compound & symmetry & case & functional & remark & result \\
\hline
tetragonal Na2LiSc3C6N12 & #107 & - & ML-r2SCAN & - & static dielectric constant 11 \\
amorphous Si16.2Al12.9Hf11.3O29.8N29.8 & - & - & ML-r2SCAN+rVV10 & a learned potential made the glass & Young's modulus 166 GPa \\
β-(AlxGa1−x)2O3 (x = 0.625)–β-Al0.5In0.25Ga1.25O3 heterointerface, coherently strained to (010)-oriented β-Al1.25In0.25Ga0.5O3 & - & - & an ML model of a dielectric-dependent hybrid + SOC & this method failed a lab check & hole barrier from the first layer into the second -0.2 eV \\
monoclinic GeMgO3 & #14 & (110) surface plane, from the bulk band edges & ML-r2SCAN+rVV10 & - & ionization potential 7.9 eV \\
orthorhombic NbRuSi & #62 & - & ML-r2SCAN & - & resistivity at 300 K 85 μΩ cm \\
InxAl1−xN (x = 0.0625)–In0.125Al0.625Ga0.25N heterointerface, coherently strained to (0001)-oriented InN & - & - & ML-HSE06 + SOC & this method failed a lab check & electron barrier from the first layer into the second -0.5 eV \\
MnCo3O5 & Cmcm & at 300 K & ML-r2SCAN+U & - & isotopically pure lattice thermal conductivity 9 W/(m K) \\
orthorhombic ordered Na4Mg1.5Cd1.5S5 & #25 & carbon on the sulfur site & an ML model of the study of a defect (r2SCAN, against HSE06's band edges) & further charges may be stable & defect's formation energy in mid-gap, under the growth that favours it 4.6 eV \\
orthorhombic Ti5NiSn2 & #38 & - & ML-r2SCAN & - & bulk modulus 121 GPa \\
triclinic In4CuNiAs2P2Se2 & #2 & - & ML-r2SCAN+rVV10 & - & formation energy -0.3 eV/atom \\
monoclinic Rb3Sr2PaSe6 & #12 & - & ML-r2SCAN+rVV10 & - & estimated band gap 2.0 eV \\
KCeSe2 & R-3m & - & ML-r2SCAN & - & electronic permittivity by r2SCAN 4.9 \\
rhombohedral Sr4SnO6 & #167 & (Sn_Sr + Sr_Sn) defect complex, charge: 0 & ML-r2SCAN & - & energy to exchange two nearby atoms 3.1 eV \\
cubic HfRhSb & #216 & (110) surface plane & ML-BEEF-vdW, on RPBE's structures & - & adsorption energy of CO by BEEF-vdW -1.6 eV \\
tetragonal MnFeRuO4 & #139 & - & ML-r2SCAN & - & bulk modulus 176 GPa \\
triclinic Ag3ThBr8 & #2 & - & ML-HSE06 & - & estimated band gap 0.4 eV \\
orthorhombic Fe5O2F8 & #29 & - & ML-HSE06 & - & electronic permittivity 3.1 \\
monoclinic RbVMoO6 & #8 & - & ML-r2SCAN & - & electronic permittivity by r2SCAN 4.1 \\
cadmium(10-10) contact to 1L-GaTe & - & - & ML-r2SCAN+rVV10 with HSE06 band edges & this method failed a lab check & electron barrier 0.5 eV \\
Cu3Al(100) (Pmmn)/PZT 50/50 (110) (I4mm) [perovskite (100)] stack & - & - & ML-r2SCAN+rVV10 with HSE06 band edges & this method failed a lab check & electron barrier 0.7 eV \\
amorphous N90Te10 oxide & - & - & ML-r2SCAN+rVV10 & a learned potential made the glass & Young's modulus 38 GPa \\
Na4La3S8 & C2/c & - & ML-r2SCAN+rVV10 & - & bulk modulus 40 GPa \\
P63/mmc Cd(10-11) on R-3m CuInO2(11-20) & - & - & ML-r2SCAN+rVV10 with HSE06 band edges & this method failed a lab check & electron barrier 0.4 eV \\
triclinic Cs3GaSe3 & #1 & - & ML-r2SCAN & - & estimated band gap 2.7 eV \\
Na2In2Te3 & C2/m & - & ML-DD-r2SCANH with spin-orbit coupling & - & estimated band gap 1.7 eV \\
CaLaZn8As4Ir2 & R-3m & - & ML-r2SCAN & - & formation energy -0.5 eV/atom \\
orthorhombic Fe2SAu2 & #42 & - & ML-HSE06 & - & estimated band gap 0.0 eV \\
monoclinic Sr2BiTaO6 & #12 & - & ML-r2SCAN & - & shear modulus 52 GPa \\
film of ZnSi on a-ZrO2 & - & - & ML-r2SCAN & a learned potential made the glass & unrelaxed work of separation 1.4 J/m² \\
ScNi2 contact to zinc telluride (001) & - & - & ML-r2SCAN & - & interface energy 0.4 J/m² \\
hexagonal CaRh2Si & #194 & (20-21) surface plane & ML-RPBE & - & adsorption energy of Cl by RPBE -1.9 eV \\
cubic TiVMo2 & #216 & - & ML-r2SCAN & - & formation energy 0.0 eV/atom \\